ML-r2SCAN with HSE06 band edges gives Mg<sub>Sc</sub> in BaSc<sub>2</sub>Si<sub>3</sub>O<sub>10</sub> in P2<sub>1</sub>/m, #11 (remark: further charges may be stable) a (0/−) CTL above the VBM of 1.42 eV.
ML-r2SCAN with HSE06 band edges predicts that H<sub>i</sub> in RbTaO<sub>3</sub> in C2/m, #12 (in the growth that favours it most) (remark: further charges may be stable) has an energy of defect formation with the Fermi level at the gap centre of 0.26 eV.
ML-r²SCAN gives V<sub>O</sub><sup>×</sup> in Lu<sub>2</sub>ZrO<sub>5</sub> in Pnma, #62 (O-rich) a defect formation enthalpy ΔH<sub>f</sub> of 6.23 eV.
ML-r2SCAN+rVV10 with HSE06 band edges gives SnO<sub>2</sub> (110) covered by Ga (010) an electron Schottky barrier of -0.38 eV.
ML-r²SCAN gives La<sub>10</sub>InGe<sub>4</sub>Mo<sub>3</sub> in P2<sub>1</sub>/m, #11 a shear modulus G of 23.6 GPa.
ML-r2SCAN+U gives the (10-1) BaZn<sub>3</sub>O<sub>4</sub> surface in P2<sub>1</sub>/m, #11 (from the bulk band edges) an ionization energy of 4.76 eV.
ML-r²SCAN gives La<sub>3</sub>BiMg<sub>2</sub>O<sub>8</sub> in P4mm, #99 a shear modulus G of 59 GPa.
ML-r2SCAN+rVV10 predicts that amorphous Ge<sub>47</sub>Te<sub>30</sub>S<sub>23</sub> (remark: a learned potential made the glass) has a ΔE<sub>f</sub> of -0.04 eV/atom.